C15H16N2O3S in P-1, N–C antisite pair, charge: 0
functional: ML-DFT (r2SCAN)
energy to exchange two nearby atoms: 0.4 eV